Calculated results with some random noise added

Q: What does approximate HSE06 give for a complex of the S-on-As substitution and a vacancy left by a missing In atom at nearest-neighbour separation in In0.5Ga0.5As, with In and Ga in alternate (001) planes (the real alloy is mostly random)?
A: The transition level above valence band (-1/-2) is 0.88 eV.

Q: What does approximate HSE06 give for a nearest-neighbor pair of oxygen at a carbon site and magnesium replacing a carbon atom in diamond (C)?
A: The ε(0/-1) referenced to the valence band edge is 2.1 eV.

Task: estimate the approximate HSE06 result for substitutional Sc on the Al site immediately neighbouring an extra N atom between lattice sites in wurtzite AlN.
Answer: binding energy associated with Sc_Al(0) + N_i(-3) → Sc_Al–N_i(-3) 0.7 eV

Q: What does approximate HSE06 give for N on C's site next to interstitial O in 4H-SiC?
A: The binding energy (positive if they attract) (between neutral defects) is 0.44 eV.

Task: estimate the approximate HSE06 result for scandium on the cerium site in ceria (CeO2) (remark: the host may rearrange around Sc_Ce(+1)).
Answer: transition level above valence band (+1/-1) 0.73 eV

Q: What does approximate HSE06 give for a nearest-neighbor pair of an O interstitial and a Si atom occupying a La site in hexagonal La2O3 (space group P-3m1) (remark: the host may rearrange around Si_La–O_i(-3))?
A: The -1/-3 charge-state transition energy above the VBM is 4.8 eV.

Task: estimate the approximate HSE06 result for the Sn_Si-V_Si pair in low quartz (SiO2) (remark: Sn_Si–v_Si(0) may not be converged; Sn_Si–v_Si(-1) can rearrange into a lower defect; Sn_Si–v_Si can rearrange into a lower defect).
Answer: transition level for 0/-1 relative to the VBM 3.39 eV

Q: What does approximate HSE06 give for a single C atom replacing O directly beside F on the O sublattice in polar orthorhombic HfO2?
A: The binding energy for C_O(-2) + F_O(-1) → C_O–F_O(-3) is 0.23 eV.

Task: estimate the approximate HSE06 result for the Ca_Y-Ge_Y complex in bixbyite Y2O3.
Answer: complex binding energy, Ca_Y(0) + Ge_Y(+1) → Ca_Y–Ge_Y(+1) 0.84 eV

Task: estimate the approximate r2SCAN result for migration of interstitial Be in SrTiO3 (space group I4/mcm) (tetragonal, charge +2).
Answer: energy barrier for diffusion (excluding formation) (in all three dimensions) 1.75 eV

Q: What does approximate HSE06 give for a complex of the Al_Si substitutional defect and B at a site normally held by Si at nearest-neighbour separation in orthorhombic Si2N2O?
A: The binding energy (Fermi level at the valence band's top) is -0.06 eV.

Q: What does approximate HSE06 give for the N_O-P_Si pair in ZrSiO4 (space group I41/amd)?
A: The complex binding energy for total charge +1 is 0.33 eV.

Task: estimate the approximate HSE06 result for a F_O substitution paired with Sc replacing a Hf atom in HfZrO4 (space group Pc) (an ordered alloy).
Answer: E(+1/0) − E_VBM 0.22 eV

Q: What does approximate HSE06 give for Nb at a site normally held by Zr as a nearest neighbour of the Cl_O substitutional defect in monoclinic ZrO2 (space group P21/c)?
A: The transition level above valence band (+2/+1) is 3.08 eV.

Task: estimate the approximate HSE06 result for a nearest-neighbor pair of a vacancy on the F site and a vacancy on the Ca site in fluorite CaF2.
Answer: binding energy with the Fermi level at the conduction band's bottom -0.98 eV

Q: What does approximate HSE06 give for a nearest-neighbor pair of a vacancy on the O site and substitutional Sc on the Mg sublattice in rock-salt MgO?
A: The binding energy with the Fermi level at mid-gap is -0.53 eV.

Q: What does approximate HSE06 give for the Cl_O-V_O pair in cuprite Cu2O?
A: The ε(+1/0) − E_V is 1.26 eV.

Q: What does approximate r2SCAN give for interstitial C in fcc Au?
A: The migration barrier (in all three dimensions) is 0.89 eV.

Task: estimate the approximate HSE06 result for the nearest-neighbour pair of the Ga-on-As substitution and Si substituting for As in zinc-blende GaAs.
Answer: transition level above valence band (0/-1) 0.24 eV

Q: What does approximate HSE06 give for a complex of a hydrogen atom at an interstitial site and a hydrogen interstitial in zinc-blende ZnTe?
A: The binding energy (positive if they attract) (Fermi level at the valence band's top) is 0.38 eV.

Task: estimate the approximate HSE06 result for a complex of the Ga monovacancy and F at a site normally held by N at nearest-neighbour separation in wurtzite GaN.
Answer: association energy for F_N(+2) + v_Ga(0) → F_N–v_Ga(+2) 1.9 eV

Q: What does approximate HSE06 give for As on B's site next to a vacancy of B in zinc-blende BAs?
A: The fixed-charge binding energy (q = +1) is 1.35 eV.

Task: estimate the approximate HSE06 result for a F_O substitution paired with substitutional Ti on the Hf sublattice in hafnon (HfSiO4) (remark: the host may rearrange around F_O(-1)).
Answer: binding energy (positive if they attract) (F_O(-1) + Ti_Hf(-2) → F_O–Ti_Hf(-3)) -0.95 eV

Task: estimate the approximate HSE06 result for the 1NN complex of substitutional C on the Al site with an extra O atom between lattice sites in alpha-Al2O3 (space group R-3c).
Answer: complex binding energy for total charge -3 2.6 eV

Q: What does approximate HSE06 give for the C_B-H_i pair in cubic BN?
A: The ε(+2/+1) above the valence band maximum is 1.61 eV.

Task: estimate the approximate r2SCAN result for interstitial As atoms carrying total charge +1 in ZnSe (zinc-blende).
Answer: migration enthalpy (in all three dimensions) 0.51 eV

Q: What does approximate HSE06 give for a complex of one Ge atom in place of a host Si atom and a single C interstitial at nearest-neighbour separation in diamond cubic Si (space group Fd-3m)?
A: The charge-conserving binding energy for Ge_Si(0) + C_i(0) → Ge_Si–C_i(0) is -0.02 eV.

Task: estimate the approximate r2SCAN result for diffusing Pt interstitials in the 0 charge state in GaP (space group F-43m) (zinc-blende).
Answer: diffusion barrier (in all three dimensions) 0.58 eV

Task: estimate the approximate HSE06 result for a vacancy on the O sublattice paired with one Si atom in place of a host Ge atom at nearest-neighbour distance in quartz-type GeO2.
Answer: binding energy for Si_Ge(0) + v_O(0) → Si_Ge–v_O(0) -0.68 eV

Q: What does approximate HSE06 give for Ar_i in the 0 charge state in LiTaO3 (rhombohedral)?
A: The migration barrier (in all three dimensions) is 3.1 eV.

Task: estimate the approximate HSE06 result for a molybdenum vacancy next to an extra, interstitial hydrogen atom in 2H-MoS2 (space group P63/mmc) (remark: v_Mo–H_i(-3) may not be converged).
Answer: transition level below conduction band (-2/-3) -0.6 eV

Task: estimate the approximate HSE06 result for the nearest-neighbour pair of Cl on the S sublattice and a vacant W site in bulk 2H-WS2 (remark: Cl_S–v_W(-3) may not be converged; at or just beyond a band edge in HSE06).
Answer: (-2/-3) level measured from the valence band maximum 1.68 eV